# Surrogate-model predictions (not calculations)

1. C4H6B12Fr2I12N2 (C2/m): ML-r2SCAN E_g (r2SCAN, no SOC) 2.2 eV